formula  functional  remark  effective work function [eV]
crystalline CuIr on amorphous ZrO2  ML-r2SCAN  a learned potential made the glass; this method failed a lab check  4.76
crystalline NbZrC2 on amorphous HfO2  ML-r2SCAN  a learned potential made the glass; this method failed a lab check  4.05
Ti3Zr on amorphous SiO2  ML-r2SCAN  a learned potential made the glass; this method failed a lab check  3.72
crystalline V₃Ag–a-Al₂O₃ interface  ML-r2SCAN  a learned potential made the glass; this method failed a lab check  3.89